compound & space group & method & absorption of a small sphere in water (700 to 1350 nm) [μm²/μm³] \\
\hline
tetragonal Bi$_2$Pd$_2$Al & P$\bar{4}$m2 & ML-DFT (r2SCAN) & 4.35 \\
Ca10Al4Zn6Ga3Te2 & Cm & ML-DFT (r2SCAN) & 4.86 \\
Sc3Pd4P4 & Pm & ML-DFT (r2SCAN) & 4.85 \\
Lu5Sc15Zn3CuSi24 & Immm & ML-DFT (r2SCAN) & 5.42 \\
ZnYGa6 & C2/c & ML-DFT (r2SCAN) & 2.31 \\
tetragonal YFe$_3$Ni$_5$Ge$_2$Ru & I$\bar{4}$m2 & ML-DFT (r2SCAN) & 4.16 \\
trigonal Ni$_{20}$Cd$_9$ & P321 & ML-DFT (r2SCAN) & 4.47 \\
Sc2Au4ZnGa3 & P-4m2 & ML-DFT (r2SCAN) & 5.86 \\
trigonal BaCaPb$_2$Zn$_2$ & P$\bar{3}$m1 & ML-DFT (r2SCAN) & 3.05 \\
orthorhombic La$_2$NiAu$_3$ & Pmm2 & ML-DFT (r2SCAN) & 6.66 \\
MnCo3Si & Pm-3m & ML-DFT (r2SCAN) & 7.70 \\
monoclinic La$_2$Al$_2$In$_3$ & C2/m & ML-DFT (r2SCAN) & 4.23 \\
La5ZnGa2 & I4/mcm & ML-DFT (r2SCAN) & 4.44 \\
Sr2AgSn & P21/m & ML-DFT (r2SCAN) & 6.15 \\
monoclinic SrSc$_5$ & P2/m & ML-DFT (r2SCAN) & 6.15 \\
Sr2RuRhSi2 & P-4m2 & ML-DFT (r2SCAN) & 7.44 \\
orthorhombic ZrCeCu$_2$ & Cmcm & ML-DFT (r2SCAN) & 5.04 \\
cubic Ni$_2$TiV & Fm$\bar{3}$m & ML-DFT (r2SCAN) & 7.26 \\
Ca4Mn2Ga3Ge6Pt14 & P21/m & ML-DFT (r2SCAN) & 5.11 \\
Sr2MgTi4Ga3 & P-4m2 & ML-DFT (r2SCAN) & 5.14 \\
orthorhombic AgAu$_5$Ru$_2$ & Immm & ML-DFT (r2SCAN) & 3.44 \\
YMg2La6 & P6/mmm & ML-DFT (r2SCAN) & 3.65 \\
rhombohedral Eu$_9$MgTl$_6$CuSn & R$\bar{3}$m & ML-DFT (r2SCAN) & 6.42 \\
orthorhombic CaNi$_3$Si$_2$ & Amm2 & ML-DFT (r2SCAN) & 5.85 \\
orthorhombic La$_6$Zn$_3$Pd$_{13}$ & Pmmn & ML-DFT (r2SCAN) & 6.04 \\
orthorhombic Mg$_2$Zn$_2$Sn$_3$ & Cmmm & ML-DFT (r2SCAN) & 1.66 \\
monoclinic Y$_3$SbPN & P2$_1$/m & ML-r2SCAN+rVV10 & 3.24 \\
La2RuInC & P4/mmm & ML-DFT (r2SCAN) & 5.46 \\
Sc6Co4NiSn6Pd & P-62m & ML-DFT (r2SCAN) & 3.82 \\
cubic Sc$_{12}$Cu$_3$Si$_3$C$_2$N$_4$ & Fm$\bar{3}$m & ML-DFT (r2SCAN) & 6.35 \\
trigonal CsLi$_2$Ti$_{30}$Mo$_6$N$_{39}$ & P$\bar{3}$ & ML-DFT (r2SCAN) & 6.17 \\
Sr2Ir2In & C2/c & ML-DFT (r2SCAN) & 5.72 \\